# Surrogate-model predictions for known or invented materials

Compound & Symmetry & System & Theory & Remark & Result \\
\hline
PaU2Te6 & Immm & - & ML-r2SCAN meta-GGA & - & heat of formation -1.08 eV atom⁻¹ \\
IrBe2H6 & R-3 & - & ML-r2SCANh & - & heat of formation -0.09 eV atom⁻¹ \\
PdZr on amorphous SiO2 & - & - & ML-r2SCAN meta-GGA & a learned potential made the glass & work per unit area to separate the interface without relaxation 1.97 J m-2 \\
hexagonal Dy₃(SeO₃)₄Br & P6₃mc & (101̄0) surface & ML-r2SCAN meta-GGA & 4f levels left out & VBM depth below vacuum 6.69 eV \\